Approximate values from a learned model for known or invented materials (not first-principles results):

Formula, Method, Remark, Result
I4/mmm Ca4P2O(001) on P2/c InTaO4(010), ML-r2SCAN+rVV10 with HSE06 band edges, -, Ec(Ca₄P₂O) - Ec(InTaO₄) 0.0 eV
"Fm-3m Xe(110) on I-42d CuGaSe2(101), fit 2", ML-r2SCAN+rVV10 with HSE06 band edges, -, Ec(Xe) - Ec(CuGaSe₂) 3.0 eV
R-3m NaN3(01-12) on Fd-3m La2Hf2O7(110), ML-r2SCAN+rVV10 with HSE06 band edges, -, Ec(NaN₃) - Ec(La₂Hf₂O₇) -0.1 eV
Fm-3m Li2Te(110) on Fm-3m ZrO2(111), ML-r2SCAN+rVV10 with HSE06 band edges, -, Ec(Li₂Te) - Ec(ZrO₂) 0.6 eV
half-Heusler LiAlSi(110)/cubic strontium sulfide (100) heterojunction, ML-r2SCAN+rVV10 with HSE06 band edges, -, Ec(LiAlSi) - Ec(SrS) -0.4 eV
Fd-3m Si(100) on Aem2 Bi2TeO5(100), ML-r2SCAN+rVV10 with HSE06 band edges, -, Ec(Si) - Ec(Bi₂TeO₅) -0.2 eV
cubic boron arsenide (110)/hexagonal molybdenum ditelluride (0001) heterojunction, ML-r2SCAN+rVV10 with HSE06 band edges, -, Ec(BAs) - Ec(MoTe₂) 0.4 eV
rhombohedral magnesium titanate (0001)/cubic calcium oxide (100) heterojunction, ML-r2SCAN+rVV10 with HSE06 band edges, -, Ec(MgTiO₃) - Ec(CaO) -1.5 eV
orthorhombic gold(III) oxide (010)/hexagonal boron nitride (0001) heterojunction, ML-r2SCAN+rVV10 with HSE06 band edges, -, Ec(Au₂O₃) - Ec(BN) -3.4 eV
hexagonal molybdenum diselenide (0001)/cubic RuGe(100) heterojunction, ML-r2SCAN+rVV10 with HSE06 band edges, -, Ec(MoSe₂) - Ec(RuGe) 0.2 eV
PuBr3-type dysprosium chloride (001)/trigonal lanthanum oxide (0001) heterojunction, ML-r2SCAN+rVV10 with HSE06 band edges, 4f levels left out, Ec(DyCl₃) - Ec(La₂O₃) -2.1 eV
Fm-3m NaBr(110) on Fm-3m RbCl(100), ML-r2SCAN+rVV10 with HSE06 band edges, -, Ec(NaBr) - Ec(RbCl) -0.1 eV